Approximate values from a learned model for materials that may not exist (not calculations):

- Y₃As₂Se [Immm, orthorhombic]: ML-r²SCAN plasma energy ħω_p 4.20 eV